Machine-learning estimates, not calculations

1. orthorhombic Zr$_{3}$AlN(010) on an α-Ti$_{2}$Se(110) substrate: ML-predicted r2SCAN+rVV10 W$_{sep}$ 3.42 J/m2
2. Ni(111) on an YAlO$_{3}$(001) substrate: ML-predicted r2SCAN+rVV10 (remark: this method failed a lab check: a work of adhesion's change between two substrates) W$_{sep}$ 1.63 J/m2
3. cubic TiN(100) on an orthorhombic CoGe$_{2}$(111) substrate: ML-predicted r2SCAN+rVV10 W$_{sep}$ 1.26 J/m2
4. orthorhombic SrSn(111) on a WC-type MoP(10$\bar{1}$1) substrate: ML-predicted r2SCAN+rVV10 W$_{sep}$ 1.92 J/m2
5. tetragonal TiAlN$_{2}$(001) [rock salt (100)] on a cubic KCl(100) substrate: ML-predicted r2SCAN+rVV10 (remark: this method failed a lab check: work of separation) W$_{sep}$ 0.41 J/m2
6. cubic SrMg(110) on a fcc Pb(100) substrate: ML-predicted r2SCAN+rVV10 W$_{sep}$ 1.26 J/m2
7. fluorite-type PtIn$_{2}$(111) on a tetragonal BaTe$_{3}$(101) substrate: ML-predicted r2SCAN+rVV10 (remark: this method failed a lab check: work of separation) W$_{sep}$ 0.96 J/m2
8. cubic ZrIr$_{3}$(111) on a rhombohedral As(0001) substrate: ML-predicted r2SCAN+rVV10 W$_{sep}$ 2.36 J/m2
9. cubic TaC(100) on a CsCl-type SmRh(110) substrate: ML-predicted r2SCAN+rVV10 W$_{sep}$ 2.56 J/m2
10. monoclinic CuAl(001) on a cubic BaO(100) substrate: ML-predicted r2SCAN+rVV10 (remark: this method failed a lab check: work of separation) W$_{sep}$ 1.3 J/m2
11. cubic FeRh(100) on a cubic MgAg(100) substrate: ML-predicted r2SCAN+rVV10 W$_{sep}$ 2.98 J/m2
12. L12 VIr$_{3}$(110) on a L12 VRh$_{3}$(110) substrate: ML-predicted r2SCAN+rVV10 W$_{sep}$ 7.1 J/m2
13. orthorhombic Sr$_{3}$As$_{4}$(110) on a defect chalcopyrite ZnAl$_{2}$Te$_{4}$(100) substrate: ML-predicted r2SCAN+rVV10 W$_{sep}$ 0.82 J/m2
14. hexagonal Ti$_{5}$Si$_{3}$(0001) on a trigonal BaMg$_{2}$P$_{2}$(0001) substrate: ML-predicted r2SCAN+rVV10 (remark: this method failed a lab check: work of separation) W$_{sep}$ 2.48 J/m2
15. hexagonal LaGa$_{2}$(10$\bar{1}$2) on a rhombohedral LiPb(10$\bar{1}$1) substrate: ML-predicted r2SCAN+rVV10 W$_{sep}$ 1.49 J/m2
16. hexagonal Ti(0001) on an orthorhombic YF$_{3}$(101) substrate: ML-predicted r2SCAN+rVV10 (remark: this method failed a lab check: work of separation) W$_{sep}$ 1.05 J/m2
17. A15 Cr$_{3}$Si(111) on a benitoite-type BaTiSi$_{3}$O$_{9}$(0001) substrate: ML-predicted r2SCAN+rVV10 (remark: this method failed a lab check: work of separation) W$_{sep}$ 1.93 J/m2
18. rhombohedral TlSbTe$_{2}$(0001) on a rhombohedral InSe(0001) substrate: ML-predicted r2SCAN+rVV10 W$_{sep}$ 0.17 J/m2
19. cubic Rb$_{2}$Se(111) on a tetragonal AgAlS$_{2}$(103) substrate: ML-predicted r2SCAN+rVV10 W$_{sep}$ 0.44 J/m2
20. C2/m Nb6C5(11-1) on P6/mmm LaZn5(0001): ML-predicted r2SCAN+rVV10 W$_{sep}$ 2.97 J/m2
21. fcc Pd(111) on a tetragonal TiAlN$_{2}$(001) [rock salt (100)] substrate: ML-predicted r2SCAN+rVV10 W$_{sep}$ 3.5 J/m2
22. body-centered tetragonal In(001) on a cubic RbCaF$_{3}$(100) substrate: ML-predicted r2SCAN+rVV10 (remark: this method failed a lab check: work of separation) W$_{sep}$ 0.3 J/m2
23. Cmcm CaSO4(010) on Pca21 ZrO2(100): ML-predicted r2SCAN+rVV10 W$_{sep}$ 0.76 J/m2
24. orthorhombic SrCaSn(001) on an orthorhombic CaTiO$_{3}$(010) substrate: ML-predicted r2SCAN+rVV10 W$_{sep}$ 1.36 J/m2
25. Fd-3m MgAl2O4(100) on Pca21 CoAsS(100): ML-predicted r2SCAN+rVV10 W$_{sep}$ 1.54 J/m2
26. Fm-3m Au(110) on Fm-3m Co2FeAl(110): ML-predicted r2SCAN+rVV10 W$_{sep}$ 3.18 J/m2
27. trigonal Si$_{3}$N$_{4}$(10$\bar{1}$0) on an orthorhombic MoO$_{3}$(100) substrate: ML-predicted r2SCAN+rVV10 W$_{sep}$ 1.32 J/m2
28. rhombohedral GeTe(11$\bar{2}$0) on a cubic MgRh$_{2}$O$_{4}$(110) substrate: ML-predicted r2SCAN+rVV10 W$_{sep}$ 1.86 J/m2
29. fcc Pb(111) on a hexagonal Zn(0001) substrate: ML-predicted r2SCAN+rVV10 W$_{sep}$ 1.01 J/m2
30. P63/mmc Ti2AlC(0001) on Fm-3m KI(100): ML-predicted r2SCAN+rVV10 (remark: this method failed a lab check: work of separation) W$_{sep}$ 0.55 J/m2
31. rhombohedral Ni$_{3}$S$_{2}$(10$\bar{1}$1) on a L12 NbRh$_{3}$(100) substrate: ML-predicted r2SCAN+rVV10 W$_{sep}$ 3.19 J/m2
32. tetragonal Zr$_{3}$GeO$_{8}$(001) on a cubic BeS(100) substrate: ML-predicted r2SCAN+rVV10 W$_{sep}$ 2 J/m2